Rough figures, taken from calculations and perturbed at random

* monoclinic ZrO2, substitutional Mg impurity at the Zr site adjacent to a substitutional Cl impurity at the O site: approximate HSE (remark: the host may rearrange around Cl_O–Mg_Zr(+1)) (+/-) defect level below the bottom of the conduction band 4.05 eV
* Si, B on a lattice site adjacent to Al on a lattice site: approximate HSE (remark: Al_Si–B_Si(0) may not be converged) (0/-) defect level below the bottom of the conduction band 1.06 eV
* beta-Si3N4, H interstitial adjacent to a N-site vacancy: approximate HSE (remark: v_N–H_i(-4) may not be converged; at or just beyond a band edge in HSE06) (3-/4-) defect level below the bottom of the conduction band -0.05 eV
* α-quartz GeO2, substitutional Hf impurity at the Ge site adjacent to a substitutional F impurity at the O site: approximate HSE (remark: F_O–Hf_Ge(-1) has rearranged away from the named sites) (+/-) defect level below the bottom of the conduction band 1.19 eV